Surrogate-model predictions (not first-principles results)

ML-r²SCAN+rVV10 gives PbTiSc2O6 (P-1) a formation energy from the elements of -3.19 eV per atom. ML-r²SCAN+rVV10 with HSE06 band edges gives lead replacing thallium in AlTlS2 (I4/mcm) (in the growth that favours it most) (remark: further charges may be stable) a formation energy ΔEf with the Fermi level at the center of the bandgap of 0.16 eV. ML-r²SCAN gives Ni3Ir2PdPt6 (C2) an estimated band gap Eg of 0.00 eV. ML-r²SCAN predicts that Y5C4N (I4/m) has a shear modulus of elasticity of 79 GPa. ML-HSE06 gives ZrCrSbO6 (P42nm) a high-frequency relative permittivity of 4.35. ML-HSE06 + spin-orbit coupling gives the interface of GaAs with Hg0.4375Zn0.4375Cd0.125S, coherently strained to (001)-oriented Ge (remark: this method failed a lab check) a VBO (first layer − the second layer) of 1.02 eV. ML-r²SCAN+rVV10 with HSE06 band edges gives orthorhombic LaGaO3 (110) on cubic Xe (111) a VBO (film − the substrate) of 1.18 eV. ML-r²SCAN with HSE06 band edges gives InAlAs2 (001) contacted by Zr3Cu4Si2 (remark: this method failed a lab check) an n-type SBH of 0.51 eV. ML-r²SCAN+rVV10 with HSE06 band edges gives zircon-type ZrSiO4 (110) on α-AlAsO4 (0001) a VBO (film − the substrate) of -0.13 eV. ML-r²SCAN gives Sm2InAu2 (P4/mbm) a shear modulus of elasticity of 30.1 GPa. ML-r²SCAN gives O-terminated diamond (110) contacted by NbIr an energy per unit interface area of -1.72 J/m². ML-r²SCAN, quasi-harmonic to first order predicts that LiCo2HS4 (R3) has a mean linear thermal expansion coefficient at 300 K from r2SCAN of 12.0 ×10⁻⁶ K⁻¹. ML-r²SCAN+U gives the (001) surface of Mn2ZrWO8 (Cmmm) a γ_surf of 0.84 J/m². ML-r²SCAN+rVV10 with HSE06 band edges gives the interface between Mo (110) and LaScO3 (100) an n-type SBH of 1.66 eV. ML-r²SCAN+rVV10 gives Ca2Zr3Se8 (C2/m) a hole effective mass of 0.82 m₀. ML-HSE06 + spin-orbit coupling predicts that the interface of InGaAs (In content 31.25%) with GaP, coherently strained to (001)-oriented GaAs (remark: this method failed a lab check) has a CBO (second layer − the first layer) of 0.31 eV.